# ML estimates for possibly hypothetical materials (not simulated directly)

With ML-DFT-r2SCAN, we obtain for Ta$_{10}$Cu$_3$SiGe$_3$ (P2$_1$/m) an intrinsic resistivity at 300 K of 81 uOhm cm.

With ML-r²SCAN+rVV10, we obtain for a bilayer of MnS (remark: this method failed a lab check) an ideal work of separation of 0.381 J m⁻².

Calculations on Zr$_2$MoO$_7$ (P2$_1$/m) with ML-r²SCAN+rVV10 yield a heat of formation of -3.04 eV/atom.

With ML-DFT-r2SCAN, we obtain for Zn on amorphous HfSiO4 with 7 O/nm² between them (remark: a learned potential made the glass) an unrelaxed work of separation of 2.09 J m⁻².

Calculations on a-SiO$_2$/a-HfO$_2$ (oxide layer: 75% Ba + 25% Tc) with ML-DFT-r2SCAN (remark: a learned potential made the glass; this method failed a lab check; the HfO2 is largely crystalline) yield a ΔV$_{th}$ of -1.055 V.

Calculations on Rb$_3$U$_2$CuRh$_4$Se$_{12}$ (C2/m) with ML-DFT-HSE06 yield a predicted VBM–CBM gap of 1.13 eV.

Calculations on La3(BO3)S3 (P-1) with ML-DFT-r2SCAN yield a m$_e$* of 0.79 m_e.

Calculations on the $\mathrm{Vac_{Te}}^{×}$ defect in LaAgTe$_2$ (P$\bar{4}$2$_1$m) (Te-rich) with ML-r²SCAN+rVV10 yield a formation enthalpy of 2.97 eV.